compound; space group; system; theory; remark; formation energy with Fermi level in mid gap [eV]
Na3AgO2; #72; F substituting for O, in the growth regime where the defect forms most readily; ML-r2SCAN with HSE06 band edges; further charges may be stable; 1.83
Cs3Sc21O40; #26; Sc self-interstitial, in the growth regime where the defect forms most readily; ML-r2SCAN+rVV10 with HSE06 band edges; further charges may be stable; 2.17